Surrogate-model predictions

hcp Lu (101̄0)/tetragonal Hf₂Si (001)
functional: estimated r2SCAN+rVV10
interface separation energy: 3.3 J m⁻²

P42/mnm Ti2N(111) on I-4 BAsO4(100)
functional: estimated r2SCAN+rVV10
remark: this method failed a lab check: work of separation
interface separation energy: 4.4 J m⁻²

hexagonal Pt₂Ge (101̄1)/cubic TiN (100)
functional: estimated r2SCAN+rVV10
interface separation energy: 1.9 J m⁻²

cubic GaSb (110)/rhombohedral RbDyO₂ (0001)
functional: estimated r2SCAN+rVV10
interface separation energy: 0.3 J m⁻²

P6/mmm YSi2(11-20) on Fm-3m ErAs(100)
functional: estimated r2SCAN+rVV10
interface separation energy: 1.1 J m⁻²

cubic Sc₃InN (100)/fcc Pd (111)
functional: estimated r2SCAN+rVV10
interface separation energy: 4.3 J m⁻²

P63mc GaN(10-10) on I4/mmm Ba4Sb2O(001)
functional: estimated r2SCAN+rVV10
interface separation energy: 1.5 J m⁻²

NaTl-type LiGa (110)/tetragonal CuGaS₂ (110)
functional: estimated r2SCAN+rVV10
remark: this method failed a lab check: work of separation
interface separation energy: 1.1 J m⁻²